# Estimates from a network trained on simulations for materials that may not exist (not first-principles results)

Task: estimate the ML-r2SCAN meta-GGA result for rhombohedral TlZn2As3F16 [R3].
Answer: r2SCAN band gap before spin-orbit correction 5.5 eV

Task: estimate the ML-r2SCAN meta-GGA result for triclinic LiIn4Bi4Au3O16 [P-1].
Answer: r2SCAN band gap before spin-orbit correction 1.3 eV

Q: What does ML-r2SCAN meta-GGA give for monoclinic H9C3SeN5O2 [P21/c]?
A: The r2SCAN band gap before spin-orbit correction is 3.9 eV.

Task: estimate the ML-r2SCAN meta-GGA result for monoclinic BaCdSiS4 [P21/m].
Answer: r2SCAN band gap before spin-orbit correction 2.9 eV

Task: estimate the ML-r2SCAN meta-GGA result for rhombohedral Cs4CdAs2 [R-3m].
Answer: r2SCAN band gap before spin-orbit correction 0.9 eV

Task: estimate the ML-r2SCAN meta-GGA result for rhombohedral CaAl2C2 [R-3m].
Answer: r2SCAN band gap before spin-orbit correction 1.1 eV

Q: What does ML-r2SCAN meta-GGA give for monoclinic Rb5Li5Si4Ge6O25 [P21]?
A: The r2SCAN band gap before spin-orbit correction is 4.5 eV.

Q: What does ML-r2SCAN meta-GGA give for KHg(OCN)3 [P21/m]?
A: The r2SCAN band gap before spin-orbit correction is 3.3 eV.